Neural-network predictions for known or invented materials:

Task: estimate the ML-r²SCAN result for Ag2MnPuS4 (I-42m, #121).
Answer: shear modulus 12.6 GPa